ML estimates for known or invented materials

Task: estimate the ML-r2SCAN result for La₂Ag₂O₂PoSe [P4mm, No. 99].
Answer: bulk modulus 67 GPa

Task: estimate the ML-r2SCAN+rVV10 result for Mg₄BeB₇ [P6̄m2, No. 187].
Answer: bulk modulus 137 GPa